Estimates, from a fitted model

Columns: ML-estimated mean atomic volume [Å³]; ML-estimated formation enthalpy [eV/atom]; ML-estimated Debye temperature Θ_D [K]; ML-estimated bulk modulus [GPa]
Rb₂P₄Pd₃O₁₄: 15.2 -2.0 280 31
CoCsSO₄F: 16.0 -1.9 280 34
TlBi0.5Sb0.5Te2: 33 -0.24 160 35
YbSiC: 15.2 -0.51 360 110
Cu₂La₂O₂SiN: 15.3 -1.9 360 120
Cu₂Cs₂As₂Se₅: 29 -0.57 160 18
La9Ru16H3: 18.1 -0.26 200 120
triclinic TiLaBa₂O₆ (space group No. 2): 15.8 -3.4 360 110
Tb3InS: 26 -1.2 240 70
Sn₂PdCoZr₂: 19.4 -0.70 330 130
InNd₂Sb₂: 30 -1.0 210 55
SnH8N4Cl2 (space group C2/m): 10.6 -0.36 310 20
MgB₄Os₄: 10.9 -0.25 450 310
Zn₃Ce₂Sb₆: 26 -0.64 230 64
PdLiGe₃HO₈: 11.8 -1.7 380 63
rhombohedral Ni₀.₇₅Mn₂.₂₅S₂ (space group No. 155): 16.0 -0.73 340 72
Pt₂Au₅: 16.3 0.02 190 200
Br₆HfHg₇P₄: 26 -0.56 140 28
Nb3Se12Br: 26 -0.60 180 22
As₄C₄Co₃H₂₀N₂O₁₂: 9.7 -0.70 320 26
Yb₁₁P₄S₂₂: 21 -1.7 260 62
AlCsSi₂C₆O₅: 16.6 -1.4 420 56
Eu₂Ho: 43 -0.06 130 15
Yb₃SeO: 21 -2.1 240 70